Machine-learning estimates, not calculations

When the first-neighbour pair formed by the Sr_Zr substitutional defect and one C atom in an interstitial position in Hf0.5Zr0.5O2 in hafnia's polar orthorhombic form, with Hf and Zr in alternate (001) planes is calculated with surrogate HSE06 (remark: shallow levels aren't counted), the transition level above valence band (+3/+2) is 0.36 eV.

We ran surrogate HSE06 on substitutional Ga on the P sublattice paired with Si replacing an In atom in zinc-blende InP (remark: shallow levels aren't counted) and found that its energy of the 0/-1 transition above the valence band top is 0.85 eV.

When an interstitial Mn atom and substitutional Fe on the Hf site on neighbouring sites in monoclinic HfO2 (P21/c) is calculated with ML-predicted HSE06 (remark: shallow levels aren't counted), the transition level above valence band (+3/+2) is 1.52 eV.

When substitutional In on the Si site adjacent to the N monovacancy in β-Si3N4 is calculated with ML-HSE06 (remark: shallow levels aren't counted), the transition level above valence band (-1/-2) is 3.91 eV.

When the complex formed by a substitutional vanadium impurity and a lattice vacancy in diamond cubic silicon (Fd-3m, no. 227) is calculated with estimated HSE06 (remark: shallow levels aren't counted), the (1+/0) thermodynamic transition level above the valence band edge is 0.07 eV.

When a complex of Si replacing an O atom and W substituting for La in hexagonal La2O3 (P-3m1) is calculated with ML-estimated HSE06 (remark: shallow levels aren't counted), the transition level above valence band (-3/-4) is 5.13 eV.

When the F_i-Mn_i complex in alpha-GaN is calculated with ML-estimated HSE06 (remark: shallow levels aren't counted), the (+2/+1) level measured from the valence band maximum is 0.85 eV.

When Al at a site normally held by Ca in the first coordination shell of one W atom in place of a host Ca atom in fluorite CaF2 is calculated with ML-estimated HSE06 (remark: shallow levels aren't counted), the location of ε(-2/-3) above the valence band edge is 9.28 eV.

When the nearest-neighbour configuration of the O interstitial and one K atom in an interstitial position in α-quartz SiO2 is calculated with estimated HSE06 (remark: shallow levels aren't counted), the +1/0 level, VBM-referenced is 2.78 eV.

When a Mo_Al substitution next to Zr in place of one Al atom in wurtzite AlN is calculated with estimated HSE06 (remark: shallow levels aren't counted), the energy of the 0/-1 transition above the valence band top is 4.56 eV.

We ran estimated HSE06 on interstitial Fe with the Te_As substitutional defect as its nearest neighbour in In0.5Ga0.5As, with In and Ga in alternate (001) planes (the real alloy is mostly random) (remark: shallow levels aren't counted) and found that its +2/+1 ionization level above the VBM is 0.24 eV.

When the Be_Zn-Sn_Zn complex in wurtzite ZnO is calculated with estimated HSE06 (remark: shallow levels aren't counted), the E(+1/0) − E_VBM is 2.51 eV.

When Nb on Mg's site next to Sc on Mg's site in periclase (MgO) is calculated with ML-estimated HSE06 (remark: shallow levels aren't counted), the position of the +2/+1 level above the VBM is 4.87 eV.

When the nearest-neighbour configuration of a single In atom replacing Al and the F_O substitutional defect in α-Al2O3 is calculated with estimated HSE06 (remark: shallow levels aren't counted), the +1/-1 thermodynamic level (from VBM) is 6.59 eV.

When Fe on Zn's site next to Sr on In's site in InGaZnO4 (P2/m) (an ordered alloy) is calculated with surrogate HSE06 (remark: shallow levels aren't counted), the thermodynamic charge transition level (0/-1) from the valence band is 2.56 eV.

We ran surrogate HSE06 on the Re_Mo-Ti_Mo pair in bulk 2H-MoS2 (remark: shallow levels aren't counted) and found that its position of the 0/-1 level above the VBM is 0.21 eV.